an ML model of the study of adsorption in HSE06+D4 (starting from r2SCAN's structures) gives tetragonal Hf$_{3}$RuPd$_{2}$(110) surface (P4/mmm, no. 123) an adsorption energy of O by HSE06+D4 of -2.75 eV. ML-r2SCAN gives triclinic LiGeSeS (P-1, no. 2) (temperature: 300) a mean lattice thermal conductivity with one isotope of each element at 300 K by the Boltzmann equation in r2SCAN of 2.27 W/(m K).